Estimated by a model fitted to DFT

formula & symmetry & system & functional & binding energy (positive if they attract) (Fermi level at the valence band's top) [eV] \\
\hline
wurtzite ZnO & P63mc & Na on Zn's site next to interstitial Co & ML-estimated DFT-HSE06 & 1.94 \\